ML estimates for real and hypothetical materials.

[ML-r²SCAN] Pd2VFe3 [P6_3/mmc, #194]: interband ε2 at 0.75 eV = 53
[ML-r²SCAN] Sc8Sb3Te4S [R-3m, #166]: density of states at the Fermi level with spin-orbit coupling = 0.51 per eV per atom
[ML-r²SCAN] Al2FeGa [P4/mmm, #123]: maximum integrated spin magnetization within an atomic sphere = 1.3 μB
[ML-r²SCAN] Li2InIrS4 [R-3m, #166]: estimated direct gap Eg^dir = 1.8 eV